Machine-learning estimates for possibly hypothetical materials (not calculations).

Crystal  Space group  Case  Functional  Remark  Result
Pmc21 AlInN2(100) [wurtzite (11-20)] on I41/amd TiO2(101)  -  -  ML-r2SCAN+rVV10  this method failed a lab check  work of separation 1.6 J m-2
Al1 F22 Fe7 Mn2 O2  R3m  temperature: 300 K  ML-r2SCAN+U  -  lattice thermal conductivity κ_pure of isotopically pure material 3.0 W/(m·K)
Mg0.3125Hg0.6875Te/MgTe heterojunction grown on Zn0.125Cd0.875Te(001)  -  -  ML-HSE06 with spin–orbit coupling  this method failed a lab check  conduction band offset Ec(second layer) − Ec(first layer) 1.6 eV
Co1 Fe1 S3  Cmc21  (100)-oriented surface  ML-DFT-r2SCAN  -  γ_surf 0.8 J m-2
ordered Ba0.5Ca0.5O2  Pca21  -  ML-DD-r2SCANH  -  estimated bandgap 6.5 eV
Cu1 Ge2 Sb2  P-62m  -  ML-DFT-HSE06  -  estimated bandgap 0.0 eV
Cu1 O4 Sr2  P-1  (021)-oriented surface, from the bulk band edges  ML-DFT-HSE06  -  E_vac − E_VBM 5.8 eV
Mo1 O6 Y2  P21  -  ML-DFT-HSE06  -  estimated bandgap 3.8 eV
Cs1 Ga1 P1  C2/m  P antisite on the Ga site (P_Ga), growth conditions giving the lowest defect formation energy  ML-r2SCAN+rVV10 with HSE06 band edges  further charges may be stable  defect formation energy at mid-gap 1.2 eV
Be on 4H-SiC(000-1)  -  -  ML-r2SCAN with HSE06 band edges  this method failed a lab check  Schottky barrier height for electrons 2.1 eV
amorphous Si70Al30 oxynitride with 37% N  -  -  ML-r2SCAN+rVV10  a learned potential made the glass  E_form -2.2 eV atom⁻¹
Cd2 Ge1 Se1 Te2  R3m  -  ML-DFT-r2SCAN  -  ε∞ (r2SCAN) 12
monolayer BiOI on PdBi2  -  -  ML-r2SCAN+rVV10 with HSE06 band edges  this method failed a lab check  Schottky barrier height for electrons -0.5 eV
In3 Nd2 Sc1 Se6  C2/m  -  ML-r2SCAN and r2SCAN+rVV10  -  ε∞ 9
amorphous zirconium-cobalt-molybdenum-aluminum (66 at.% Zr, 15 at.% Co, 11 at.% Mo and 8 at.% Al)  -  -  ML-DFT-r2SCAN  a learned potential made the glass; the modulus is about 15% above a fully relaxed glass's  Young's modulus E 80 GPa
Al7 B1 N8  Cm  -  ML-HSE06 with spin-orbit coupling where it matters, averaged at 300 K, over all directions  -  direction-averaged hole mass from HSE06 1.9 m_0
Sr2Ga6O11  Pnnm  O vacancy  ML-DD-RSH-CAM  further charges may be stable  (1+/0) level relative to the valence band maximum 4.3 eV
RbBa2NaSe4O  P21  -  ML-DFT-HSE06  -  ε∞ 4.3
MgH33C26N2Cl5  P-1  -  ML-r2SCAN+rVV10  -  mh* 8 m_0
K3 O7 Pu2  I4/mmm  (104)-oriented surface  ML-DFT-r2SCAN  -  γ_surf 0.5 J m-2
tetragonal AgInSe2(101)/orthorhombic Zn2PN3(100) interface  -  -  ML-r2SCAN+rVV10  this method failed a lab check  work of separation 0.7 J m-2
Br16 Ca1 Cu7 O48  C2  -  ML-r2SCAN+U+rVV10  -  G-modulus 16 GPa
perovskite ScCrO3  -  -  ML-r2SCAN+U  without LO-TO splitting  maximum zone-center phonon frequency (no LO-TO splitting) 713 cm⁻¹
F8 Os1 Pd1 Sr1  R-3  -  ML-DFT-HSE06  -  estimated bandgap 2.2 eV